Estimated by a model fitted to DFT

1. anatase TiO2, La at a site normally held by Ti in the first coordination shell of Mg substituting for Ti: ML-predicted HSE06 (remark: shallow levels aren't counted) thermodynamic charge transition level (-1/-3) from the valence band 1.44 eV
2. monoclinic ZrO2 (space group P21/c), vacancy of O next to interstitial N: estimated HSE06 (remark: shallow levels aren't counted) ε(0/-1) above the valence band maximum 4.25 eV
3. zinc-blende InP (space group F-43m), N replacing a P atom beside F in place of one P atom: ML-estimated HSE06 (remark: shallow levels aren't counted) ε(+2/+1) above the valence band maximum 0.85 eV
4. 4H-SiC, Sc on Si's site next to Sn on C's site: ML-estimated HSE06 (remark: shallow levels aren't counted) transition level above valence band (0/-1) 1.55 eV
5. beta-Ga2O3, Cu on Ga's site next to Li on Ga's site: ML-HSE06 (remark: shallow levels aren't counted) -2/-3 thermodynamic level (from VBM) 2.6 eV
6. Si2N2O (space group Cmc21), Sb_Si-Sc_Si pair: estimated HSE06 (remark: shallow levels aren't counted) 0/-2 charge-state transition energy above the VBM 4.54 eV
7. InGaZnO4 (space group P2/m), 1NN complex of substitutional As on the In site with B on the Ga sublattice, an ordered alloy: estimated HSE06 (remark: shallow levels aren't counted) E(+2/0) − E_VBM 2.51 eV
8. alpha-Al2O3, Al_O-Ta_Al pair: surrogate HSE06 (remark: shallow levels aren't counted) +5/+3 ionization level above the VBM 2.78 eV
9. beta-Si3N4, B_Si-Te_N complex: ML-estimated HSE06 (remark: shallow levels aren't counted) location of ε(+1/0) above the valence band edge 1.15 eV
10. diamond-cubic germanium (space group Fd-3m), vanadium at an interstitial site complexed with Li at an interstitial site: ML-estimated HSE06 (remark: shallow levels aren't counted) E(+2/+1) - E_VBM 0.33 eV
11. wurtzite AlN, Te at a site normally held by N directly beside Sc substituting for Al: surrogate HSE06 (remark: shallow levels aren't counted) +1/0 level relative to the VBM 4.94 eV
12. wurtzite GaN (space group P63mc), lithium interstitial next to an extra, interstitial nickel atom: ML-HSE06 (remark: shallow levels aren't counted) transition level for +3/+2 relative to the VBM 0.32 eV
13. HfZrO4 (space group Pc), Be on Hf's site next to C on O's site, an ordered alloy: estimated HSE06 (remark: shallow levels aren't counted) energy of the 0/-4 transition above the valence band top 3.85 eV
14. alpha-quartz SiO2 (space group P3221), Si monovacancy and Sc occupying one Si site on neighbouring sites: ML-HSE06 (remark: shallow levels aren't counted) transition level for -1/-2 relative to the VBM 4.37 eV
15. tungstenite (WS2) (space group P63/mmc), complex of a Se_S substitution and Sr at a W site: ML-predicted HSE06 (remark: shallow levels aren't counted) energy of the 0/-1 transition above the valence band top 0.5 eV
16. Si, defect pair of the vanadium interstitial and the nickel interstitial: ML-estimated DFT-HSE06 (remark: shallow levels aren't counted) double donor level (2+/+) above E$_v$ 0.29 eV
17. BN (space group F-43m), C on B's site next to Li on B's site: estimated HSE06 (remark: shallow levels aren't counted) energy of the +1/0 transition above the valence band top 0.33 eV
18. rutile SnO2 (space group P42/mnm), Ag_Sn-Na_i pair: surrogate HSE06 (remark: shallow levels aren't counted) 0/-1 level relative to the VBM 1.04 eV
19. hexagonal La2O3 (space group P-3m1), Mg_La substitution next to sulfur replacing an oxygen atom: ML-HSE06 (remark: shallow levels aren't counted) +7/+5 thermodynamic level (from VBM) 0.64 eV
20. bixbyite diindium trioxide (space group Ia-3), substitutional aluminum impurity at the indium site neighboring a vanadium interstitial defect: estimated hybrid DFT (HSE06) (remark: shallow levels aren't counted) transition level above valence band (+2/+1) 2.41 eV
21. monoclinic HfO2 (space group P21/c), complex of As in place of one Hf atom and an extra, interstitial F atom: surrogate HSE06 (remark: shallow levels aren't counted) 0/-2 level, VBM-referenced 3.48 eV
22. rock-salt MgO, first-neighbour pair formed by C on the O sublattice and the Ti_Mg substitutional defect: ML-estimated HSE06 (remark: shallow levels aren't counted) +6/+4 level relative to the VBM 0.81 eV
23. zinc-blende CdTe (space group F-43m), Ag on Cd's site next to interstitial Te: estimated HSE06 (remark: shallow levels aren't counted) location of ε(0/-1) above the valence band edge 0.6 eV
24. quartz-type GeO2, substitutional Be on the Ge site in the first coordination shell of one Hf atom in place of a host Ge atom: ML-HSE06 (remark: shallow levels aren't counted) (-1/-2) level measured from the valence band maximum 3.05 eV
25. diamond (C), Bi occupying one C site directly beside Sr occupying one C site: surrogate HSE06 (remark: shallow levels aren't counted) transition level above valence band (+2/+1) 0.03 eV
26. zinc-blende ZnTe, complex of a Ga atom occupying a Zn site and substitutional W on the Zn sublattice: ML-HSE06 (remark: shallow levels aren't counted) E(+3/+2) − E_VBM 0.24 eV
27. zinc-blende ZnS, Sc on Zn's site next to interstitial C: ML-predicted HSE06 (remark: shallow levels aren't counted) (+1/0) level measured from the valence band maximum 1.86 eV
28. SiGe, ordered as zinc blende (the real alloy is random), complex of F replacing a Ge atom and S at a Ge site: estimated HSE06 (remark: shallow levels aren't counted) transition level for +3/+2 relative to the VBM 0.17 eV
29. CuAu-I ordered InGaAs2 (space group P-4m2), interstitial Ni beside a Zn atom occupying a Ga site, an ordered alloy: ML-predicted HSE06 (remark: shallow levels aren't counted) thermodynamic +1/0 level above the valence band 0.37 eV